These calculated values have been blurred a little, so none is exact.

The approximate r2SCAN+rVV10 with HSE06 band edges result for the Schottky barrier to the conduction band of the interface between Cu(001) and V2O5(001) is about 0.43 eV.
Entry for the InAs/GaSb(001) interface: approximate r2SCAN meta-GGA band offset VBM(InAs) − VBM(GaSb) = about -0.3 eV.
For a system consisting of Mo alloyed with Sc (T = 500 K), the approximate r2SCAN meta-GGA Gibbs energy of GB segregation is -0.7 eV.
Within the approximate r2SCAN meta-GGA approximation, the vacancy formation energy E_f for Ni migration by the vacancy mechanism in Mo (Im-3m, bcc, on Mo's site, paired with a vacancy of Mo) takes the value 3.15 eV.
The approximate r2SCAN+rVV10 with HSE06 band edges value of the band offset CBM(PtTeSe) − CBM(MoTe2) for PtTeSe on MoTe2 is -0.2 eV.
Method: approximate HSE06 hybrid DFT; property: trap level Et − Ev (4+/5+); structure: the carbon-tungsten pair (C(O)–W(Hf)) in monoclinic HfO2 (P2_1/c) (remark: C_O–W_Hf(+5) has rearranged away from the named sites; the host may rearrange around C_O–W_Hf(+4); C_O–W_Hf can rearrange into a lower defect); value: 1.52 eV.
What does approximate PBE0 give for the association energy for C(O) (q = +6) + Y(Zr) (q = -1) → (C(O)–Y(Zr)) (q = +5) (energy released on pairing) of C on O's site next to Y on Zr's site in HfZrO4 (Pc, an ordered alloy) (remark: C_O–Y_Zr(+5) has rearranged away from the named sites; C_O–Y_Zr(+5) may not be converged; the host may rearrange around C_O(+6); C_O(+6) may not be converged)? about 0.8 eV.
The table lists the approximate r2SCAN meta-GGA vacancy formation energy E_f for vacancy-mediated niobium diffusion on the iridium sublattice in fcc Ir as 1.3 eV.
The predicted E(solute at interface) − E(solute in bulk Si0.75Ge0.25) for As in place of Ge or Si at the interface of Si0.75Ge0.25 on Si(001) (1.69×10¹⁴ per cm²) (remark: the alloy is an ordered stand-in), using approximate r2SCAN meta-GGA, is about -0.01 eV.
Applied to Zn2V2O7(110) contacted by CuTe(001) (remark: this method failed a lab check: a barrier's change between two metals on one substrate), approximate r2SCAN+rVV10 with HSE06 band edges gives the Schottky barrier to the valence band as 3.6 eV.
Based on approximate r2SCAN meta-GGA, the solute-vacancy binding energy (positive = attractive) for vacancy-mediated gold diffusion on the tantalum sublattice in bcc Ta is estimated at 0.34 eV.
Here the association energy for neutral defects (energy released on pairing) for the aluminum-carbon pair (Al(Si)–C(N)) in beta-Si3N4 is given by approximate HSE06 hybrid DFT as about 0.63 eV.
In the case of the aluminum-aluminum pair (Al(Si)–Al(Si)) in zircon (ZrSiO4), the association energy for Al(Si) (q = -1) + Al(Si) (q = -1) → (Al(Si)–Al(Si)) (q = -2) (energy released on pairing) from approximate HSE06 hybrid DFT is about -0.7 eV.
If approximate HSE06 hybrid DFT is used for vacancy-mediated titanium diffusion on the gallium sublattice in zinc blende GaAs (q=-2), the resulting three-dimensional migration energy is about 1.8 eV.
Approximate HSE06 hybrid DFT puts the association energy for Mg(Al) (q = -1) + Zr(Al) (q = +1) → (Mg(Al)–Zr(Al)) (q = 0) (energy released on pairing) for the magnesium-zirconium pair (Mg(Al)–Zr(Al)) in wurtzite AlN (P6_3mc) at about 0.3 eV.
Our approximate HSE06 hybrid DFT estimate of the association energy for neutral defects (energy released on pairing) for the indium-oxygen pair (In(Ga)–O(As)) in zinc blende GaAs (F-43m) is 0.3 eV.
